Learned estimates of DFT results for possibly hypothetical materials

amorphous As60Ta26Se14
functional: ML-r2SCAN with HSE06's shift
remark: a learned potential made the glass; this method failed a lab check
predicted Tauc optical gap: 1.72 eV

melt-quenched amorphous S42Te28As17Se13
functional: ML-r2SCAN with HSE06's shift
remark: a learned potential made the glass; this method failed a lab check
predicted Tauc optical gap: 1.05 eV

melt-quenched amorphous Te48Se34Sb18
functional: ML-r2SCAN with HSE06's shift
remark: a learned potential made the glass; this method failed a lab check
predicted Tauc optical gap: 0.69 eV

amorphous Si56Al44 oxynitride with 49% N
functional: ML-r2SCAN with HSE06's shift
remark: a learned potential made the glass; this method failed a lab check
predicted Tauc optical gap: 5.08 eV

melt-quenched amorphous B2O3-doped HfO2 (4.7 mol% B2O3)
functional: ML-r2SCAN with HSE06's shift
remark: a learned potential made the glass; this method failed a lab check
predicted Tauc optical gap: 5.50 eV

melt-quenched amorphous Al2O3-Sc2O3 (30 mol% Sc2O3, balance Al2O3)
functional: ML-r2SCAN with HSE06's shift
remark: a learned potential made the glass; this method failed a lab check
predicted Tauc optical gap: 5.86 eV

melt-quenched amorphous MgO-Ga2O3-WO3 (25.3 mol% WO3 and 20.5 mol% Ga2O3, balance MgO)
functional: ML-r2SCAN with HSE06's shift
remark: a learned potential made the glass; this method failed a lab check
predicted Tauc optical gap: 4.35 eV

amorphous As30Ge36Te22S12
functional: ML-r2SCAN with HSE06's shift
remark: a learned potential made the glass; this method failed a lab check
predicted Tauc optical gap: 0.56 eV